These calculated values have been blurred a little, so none is exact.

The short answer is that the approximate HSE06 transition level below conduction band (+1/-1) for a Si substitutional on Al complexed with an O self-interstitial in α-Al2O3 (R-3c, no. 167) is about 3.97 eV.
When a vertical ZrS3/SnS2 heterostructure of monolayers (remark: this method failed a lab check: barrier for holes) is treated with approximate r2SCAN+rVV10 with HSE06 band edges, the hole barrier from the lower sheet into the upper is -0.73 eV.
Approximate HSE06 predicts the migration barrier (along [0 0 1]) for interstitial K diffusion in ZrSiO4 (I41/amd, no. 141, zircon-type, q = +1) to be about 0.2 eV.
With the approximate HSE06 functional, the metastable transition level below conduction band (0/-1) for Ca on Hf's site in monoclinic HfO2 (P21/c) (remark: the host may rearrange around Ca_Hf(0)) works out to 4.00 eV.
Property: transition level above valence band (+4/+3); system: a N substitutional on O complexed with an Y substitutional on Hf in ordered Hf0.5Zr0.5O2 (Pc, no. 7, ordered mixed crystal) (remark: the host may rearrange around N_O–Y_Hf(+4); N_O–Y_Hf(+4) may not be converged); approximate HSE06 value: about 1.41 eV.
Q: What is the approximate r2SCAN upper bound on the migration barrier (in all three dimensions) for interstitial P diffusion in ZnO (P63mc, no. 186, wurtzite, q = +3) (remark: In r2SCAN a form with the displaced host atom further from the guest, or the host further rearranged, lies up to 0.3 eV below the lowest compact form; At the lowest form or the saddle a carrier is only weakly bound, and spreads over much of the supercell)? A: 1.69 eV.
The approximate r2SCAN functional places the lowest energy found relative to the nearest pair (charge 0, 4.57 Å apart) for an Al substitutional on Zr complexed with a F substitutional on O in baddeleyite (ZrO2) at 0.43 eV.
Note that the approximate HSE06+SOC electron barrier from the first layer into the second for the interface of In0.3125Al0.0625Ga0.625P with In0.3125Ga0.6875As0.5625P0.4375 (substrate: GaAs(001)) is -0.37 eV.
